Estimated by a model fitted to DFT

Crystal & Space group & Case & Method & Remark & Result \\
\hline
bulk 2H-S₂W & P6₃/mmc & Gaᵢ diffusion, charge state +3 & estimated hybrid DFT (HSE06) & - & migration barrier 1.04 eV \\
HfZrO4 & Pc & Ag on Zr's site next to B on Hf's site, an ordered alloy & ML-estimated hybrid DFT (HSE06) & shallow levels aren't counted & (−3/−4) CTL above the VBM 2.13 eV \\
baddeleyite-type HfO₂ & - & fluorine-on-oxygen substitution neighboring an interstitial carbon atom & ML-predicted hybrid DFT (HSE06) & shallow levels aren't counted & (+3/+2) CTL above the VBM 2.6 eV \\
HfO₄Si & I4₁/amd & tantalum-on-hafnium substitution neighboring a zinc-on-silicon substitution & ML-estimated hybrid DFT (HSE06) & shallow levels aren't counted & acceptor ionization energy (0/−1) 1.3 eV \\
4H-CSi & - & vanadium-on-carbon substitution neighboring the silicon vacancy & surrogate hybrid DFT (HSE06) & - & association energy (vanadium_C[+1] + V_Si[−1] → (vanadium_C–V_Si)[0], positive if bound) 4.37 eV \\
fluorite-type CaF₂ & Fm-3m & diffusion of fluorine-site chlorine via fluorine vacancies, charge state +1 & ML-estimated DFT (r2SCAN) & - & migration barrier 1.78 eV \\
h-BN & P6₃/mmc & gallium-on-boron substitution neighboring a tungsten-on-boron substitution & ML-predicted hybrid DFT (HSE06) & shallow levels aren't counted & (+1/0) CTL above the VBM 3.53 eV \\
alpha-Al₂O₃ & R-3c & interstitial copper atom neighboring an interstitial iron atom & estimated hybrid DFT (HSE06) & shallow levels aren't counted & (+2/+1) CTL above the VBM 4.44 eV \\
rock salt MgO & Fm-3m & diffusion of magnesium-site iron via magnesium vacancies, charge state -1 & ML-DFT (r2SCAN) & - & migration barrier 2 eV \\
α-quartz O₂Si & P3₂21 & diffusion of oxygen-site nitrogen via oxygen vacancies, charge state 0 & ML-predicted DFT (r2SCAN) & - & migration barrier 4.26 eV \\
beta-N₄Si₃ & P6₃/m & lanthanum-on-silicon substitution neighboring a zirconium-on-silicon substitution & ML-hybrid DFT (HSE06) & shallow levels aren't counted & (+1/0) CTL above the VBM 0.66 eV \\
bixbyite O₃Sc₂ & Ia-3 & diffusion of scandium-site yttrium via scandium vacancies, charge state -3 & surrogate DFT (r2SCAN) & - & migration barrier 2.73 eV \\
3C-GaP & - & copper-on-gallium substitution neighboring an interstitial lithium atom & ML-hybrid DFT (HSE06) & - & association energy (Cu_Ga[−2] + Liᵢ[+1] → (Cu_Ga–Liᵢ)[−1], positive if bound) 1.07 eV \\
zinc-blende GaAs & F-43m & Fe on Ga's site next to interstitial Na & ML-estimated hybrid DFT (HSE06) & - & association energy (Fe_Ga[0] + Naᵢ[+1] → (Fe_Ga–Naᵢ)[+1], positive if bound) 0.15 eV \\
alpha-quartz GeO₂ & - & nickel-on-germanium substitution neighboring a tin-on-germanium substitution & estimated hybrid DFT (HSE06) & - & association energy (Ni_Ge[−1] + Sn_Ge[0] → (Ni_Ge–Sn_Ge)[−1], positive if bound) 0.14 eV \\
tetragonal OSn & - & silver-on-tin substitution neighboring an interstitial lithium atom & ML-predicted hybrid DFT (HSE06) & - & association energy (Ag_Sn[−1] + Liᵢ[+1] → (Ag_Sn–Liᵢ)[0], positive if bound) 0.46 eV \\
cubic O₃Y₂ & Ia-3 & copper-on-yttrium substitution neighboring a magnesium-on-yttrium substitution & ML-predicted hybrid DFT (HSE06) & - & association energy (Cu_Y[0] + Mg_Y[0] → (Cu_Y–Mg_Y)[0], positive if bound) 1.06 eV \\
bixbyite In₂O₃ & Ia-3 & Taᵢ diffusion, charge state +1 & ML-hybrid DFT (HSE06) & - & migration barrier 1.84 eV \\
alpha-Ge & - & substitutional nitrogen neighboring substitutional zinc & surrogate hybrid DFT (HSE06) & - & association energy (N_Ge[+1] + Zn_Ge[−2] → (N_Ge–Zn_Ge)[−1], positive if bound) 1.41 eV \\
2H-MoS2 & P63/mmc & Mn on Mo's site next to Te on S's site & ML-predicted hybrid DFT (HSE06) & - & association energy (E_F at the VBM, positive if bound) 0.11 eV \\
rutile TiO2 & P42/mnm & Mg on Ti's site next to Te on O's site & ML-predicted hybrid DFT (HSE06) & - & association energy (Mg_Ti[0] + Te_O[+6] → (Mg_Ti–Te_O)[+6], positive if bound) 1.57 eV \\
diamond cubic Si & Fd-3m & interstitial lithium atom neighboring an interstitial manganese atom & ML-estimated hybrid DFT (HSE06) & - & association energy (E_F at the VBM, positive if bound) -0.45 eV \\
tetragonal O₂Zr & P4₂/nmc & diffusion of oxygen-site carbon via oxygen vacancies, charge state 0 & surrogate DFT (r2SCAN) & - & migration barrier 1.43 eV \\
β-Ga₂O₃ & C2/m & diffusion of gallium-site tantalum via gallium vacancies, charge state -1 & surrogate DFT (r2SCAN) & - & migration barrier 2.72 eV \\
2H-Se₂W & P6₃/mmc & germanium-on-tungsten substitution neighboring an interstitial potassium atom & ML-predicted hybrid DFT (HSE06) & shallow levels aren't counted & acceptor ionization energy (0/−1) 0.33 eV \\
fcc Ag & Fm-3m & diffusion of silver-site arsenic via silver vacancies & ML-predicted DFT (r2SCAN) & - & migration barrier 0.67 eV \\
wurtzite GaN & - & molybdenum-on-gallium substitution neighboring a phosphorus-on-nitrogen substitution & ML-hybrid DFT (HSE06) & - & association energy (Mo_Ga[0] + P_N[0] → (Mo_Ga–P_N)[0], positive if bound) 0.45 eV \\
wurtzite ZnO & P63mc & Mo on Zn's site next to interstitial Co & estimated hybrid DFT (HSE06) & - & association energy (Mo_Zn[+2] + Coᵢ[+2] → (Mo_Zn–Coᵢ)[+4], positive if bound) -1.83 eV \\
wurtzite AlN & P6₃mc & hafnium-on-aluminum substitution neighboring a sodium-on-aluminum substitution & estimated hybrid DFT (HSE06) & - & association energy (neutral defects, positive if bound) 4.57 eV \\
GaInO₄Zn & P2/m & silicon-on-indium substitution neighboring the indium vacancy, long-range-ordered alloy & surrogate hybrid DFT (HSE06) & shallow levels aren't counted & (−1/−2) CTL above the VBM 1.28 eV \\
O₄SiZr & I4₁/amd & chlorine-on-oxygen substitution neighboring a nitrogen-on-oxygen substitution & ML-estimated hybrid DFT (HSE06) & shallow levels aren't counted & (+5/+3) CTL above the VBM 0.72 eV \\
hexagonal La₂O₃ & - & carbon-on-oxygen substitution neighboring an interstitial nitrogen atom & ML-predicted hybrid DFT (HSE06) & - & association energy (C_O[+1] + Nᵢ[−1] → (C_O–Nᵢ)[0], positive if bound) 1.98 eV \\